Mg2ReO5(OH) (Cm) by ML-r²SCAN+rVV10 -> formation energy -2.2 eV/atom
Cs3Zn3Sn2Pd3F26 (Imma) by ML-r2SCAN -> bulk modulus 43 GPa
TaIrZn (F-43m), neutral missing zinc atom, Zn-rich by ML-r2SCAN -> formation energy 1.5 eV
rhenium in copper at 450 K by ML-r2SCAN -> free energy of segregation to grain boundaries -0.3 eV